A fitted model's guesses for real and hypothetical materials (not simulated directly).

We ran ML-RPBE on the (11$\bar{1}$) surface of Hf$_{3}$Fe$_{5}$P$_{4}$ (Pm) and found that its adsorption energy of H by RPBE is -0.92 eV.
When a Ta$_{3}$Ni/amorphous Al$_{2}$O$_{3}$ stack, with 2 O/nm² at the interface is calculated with ML-r2SCAN (remark: a learned potential made the glass; this method failed a lab check), the effective work function is 4.00 eV.
We ran ML-r2SCAN+rVV10 on a bilayer of RuTe (remark: this method failed a lab check) and found that its work of separation is 0.491 J/m².
We ran ML-r2SCAN+rVV10 with HSE06 band edges on P-1 Nb2Se9(001) on R-3 Ba2BiSbO6(10-14) and found that its valence offset (film less substrate) is 0.45 eV.